Output of a DFT surrogate for materials that may not exist (not simulated directly):

When monoclinic strontium palladium telluride SrPd$_{2}$Te$_{4}$ [P2$_{1}$/m, no. 11] is calculated with ML-r²SCANh, the electronic dielectric constant is 13.2.

When triclinic In$_{2}$Po$_{2}$S$_{9}$Sc$_{4}$Sn [P1, no. 1] is calculated with ML-r²SCAN+rVV10, the formation energy is -1.40 eV per atom.

We ran ML-r²SCAN+rVV10 on orthorhombic C$_{8}$H$_{6}$N$_{2}$O$_{4}$ [C222$_{1}$, no. 20] and found that its predicted energy band gap is 2.59 eV.

We ran ML-r²SCAN+rVV10 with HSE06 band edges on the Tl(10-10)/single-layer HfSe$_{2}$ junction (remark: this method failed a lab check) and found that its electron Schottky barrier is 0.18 eV.

We ran ML-r²SCAN+U on Mg4V2Cr2HgF24 [P21] and found that its effective mass (holes) is 29.3 mₑ.

We ran ML-r²SCAN+rVV10 with HSE06 band edges on the Na$_{2}$O(110)/KLuS$_{2}$(0001) heterojunction and found that its valence band step from KLuS$_{2}$ to Na$_{2}$O is -0.68 eV.

When tetragonal ordered Ba$_{0.5}$Sr$_{0.5}$TiO$_{3}$ [I4mm, no. 107] is calculated with ML-HSE06 (remark: without LO-TO splitting), the maximum zone-center phonon frequency (no LO-TO splitting) is 817 cm-1.

We ran ML-r²SCAN with HSE06 band edges on the V$_{Ge}$ defect in monoclinic Ge [P2$_{1}$, no. 4] (under the most favorable growth conditions for the defect) (remark: further charges may be stable) and found that its midgap formation energy is 2.09 eV.

When cubic intermetallic LiRh$_{2}$Bi (311) [Fm-3m, no. 225] is calculated with ML-r²SCAN+rVV10, the vacuum work function is 3.87 eV.

When Pnma Ca2Si(011) on Pm-3m K3AuO(100) is calculated with ML-r²SCAN+rVV10 with HSE06 band edges, the valence band step from K$_{3}$AuO to Ca$_{2}$Si is 1.42 eV.

When monoclinic potassium scandium protactinium sulfide K$_{2}$Sc$_{2}$PaS$_{6}$ [C2/m, no. 12] is calculated with ML-r²SCAN+rVV10, the effective mass (holes) is 35 mₑ.

We ran ML-r2SCAN on non-crystalline Te$_{0.49}$Si$_{0.34}$Sc$_{0.17}$O$_{1.915}$ (remark: a learned potential made the glass) and found that its static dielectric constant ε$_{0}$ is 11.9.